{"formula": "melt-quenched amorphous In21Ge41Sb16Te22 (at.%)", "xc": "ML-r2SCAN+rVV10", "remark": "a learned potential made the glass", "density [g/cc]": 5.85}
{"formula": "C2MoTi", "sg": "I41/amd", "case": "titanium vacancy diffusion, path: the easiest", "xc": "ML-r2SCAN on a learned potential's paths", "E_m [eV]": 3.20}